Output of a DFT surrogate for materials that may not exist.

- Cd$_6$SiO$_8$ in Fm$\bar{3}$m: ML-r²SCANh static dielectric constant 14
- Ag$_2$AlGaO$_4$ in I$\bar{4}$: ML-r²SCAN static dielectric constant 10
- MgFe9O12 in P-1: ML-r²SCAN+U and HSE06 static dielectric constant 17
- Al$_6$Cd$_4$As$_7$Rh$_7$O$_{41}$ in P$\bar{1}$: ML-r²SCAN static dielectric constant 13
- In$_2$SbSe$_2$ in P$\bar{3}$m1: ML-HSEsol static dielectric constant 11
- AgBiPtS3 in P212121: ML-r²SCAN static dielectric constant 23
- Hg$_2$VO$_4$ in P2$_1$/c: ML-r²SCAN+U and HSE06 static dielectric constant 13
- Ca$_6$MnN$_5$ in P6$_3$/mcm: ML-r²SCAN and HSE06 static dielectric constant 14
- Ge(SO$_3$)$_2$ in P2$_1$/c: ML-r²SCAN static dielectric constant 7
- MgAlTiN3 in Cc: ML-r²SCAN static dielectric constant 11
- C$_{11}$H$_{15}$NO$_3$ in P$\bar{1}$: ML-r²SCAN+U, with HSE06's ε∞ static dielectric constant 3.8
- SrSnTeO6 in P312: ML-r²SCAN static dielectric constant 9
- AcNbO$_4$ in C2/c: ML-r²SCAN static dielectric constant 20
- Gd$_3$ZnIn$_2$AgS$_9$ in P2$_1$/c: ML-r²SCAN and HSE06 static dielectric constant 17
- RaSrDy4O8 in Pmc21: ML-PBE0 static dielectric constant 20
- Mg2Si5N8 in Cmce: ML-r²SCAN static dielectric constant 9